This document contains no calculations or measurements, only machine-learned estimates of what each named method would give. Some random noise has been added.

The predicted complex binding energy (positive if bound) for neutral pair from neutral constituents for the Fe–Se complex (Fe_Si–Se_Si) in elemental silicon (Si), using estimated HSE06 hybrid DFT, is 1.6 eV.
The estimated HSE06 hybrid DFT value of the interstitial detachment energy (cost of moving the added interstitial far from the cluster, all species neutral) for a single Zr interstitial bound to a monovacancy with three Be substituted in its first shell in germanium (Ge) is about 1.95 eV.
Property: Eb (neutral pair from neutral constituents, energy released on pairing); system: a defect pair of a substitutional Y impurity and a substitutional Mo impurity (Y_Si–Mo_Si) in silicon; estimated HSE06 hybrid DFT value: 2.76 eV.
Estimated HSE06 hybrid DFT predicts the E_bind (neutral defects, positive if bound) for the N_i–Na_i center in Ge to be about 1.6 eV.
The estimated HSE06 hybrid DFT data give the pair binding energy (energy cost of separating the pair) for neutral defects for the (Br_Si–C_i) defect complex in zinc-blende Si0.5Ge0.5 (F-43m, chemically ordered alloy) as 1.61 eV.
